Learned estimates of DFT results for real and hypothetical materials.

Calculations on calcium magnesium platinum germanide (Ca2MgPt4Ge3) [Fmm2, orthorhombic] with ML-r²SCAN yield a worst-axis resistivity scaling figure of merit ρ0 × λ of 25.4 ×10⁻¹⁶ Ω m². With ML-r²SCAN, we obtain for triclinic Ag2Mo2O7 a ΘD from the first moment of the phonon DOS of 642 K. With ML-r²SCAN with spin–orbit coupling, we obtain for rubidium barium sodium bromide (RbBa2NaBr6) [R-3, rhombohedral] a valence-band linear Rashba/Dresselhaus spin-splitting coefficient of 0.0000 eV Å. Calculations on ZnInNi8Pt4Se3 [C2/m, monoclinic] with ML-r²SCAN yield a cohesive energy with SOC of 4.17 eV per atom. Calculations on PdPt2Ag4 intermetallic [R-3m, rhombohedral] with ML-r²SCAN yield a DOS at EF of 0.426 per eV per atom. With ML-r²SCAN, we obtain for Ca2Ni3Rh intermetallic [R-3m, rhombohedral] a C_abs/V of a small sphere in water (700–1350 nm) of 4.34 μm²/μm³. Calculations on Ca3Sb2Se8 [C2/m] with ML-HSE yield a predicted band gap with SOC of 0.94 eV. Calculations on Eu3In2P4 [C2/c] with ML-r²SCAN yield a μ0M of 1.206 T. With ML-r²SCAN+rVV10 with HSE06 band edges, we obtain for interstitial hydrogen (H_i) in silver zinc indium selenide (AgZnInSe3) [Cm, monoclinic] (remark: further charges may be stable) a charge-state transition level (1+/0) under the CBM of 0.01 eV. Calculations on Fe2AsSb [P4mm, tetragonal] with ML-r²SCAN yield a normalized volume derivative of the magnetic moment, (V/M)(dM/dV) of 0.98. Calculations on Y2Lu3GaRu3Pt2 [P-4m2, tetragonal] with ML-r²SCAN yield a C_abs/V of a small sphere in water (400–700 nm) of 19.0 μm²/μm³. With ML-r²SCAN, we obtain for Cu5Ta3 [P-4m2] a density of states at the Fermi energy of 0.521 per eV per atom.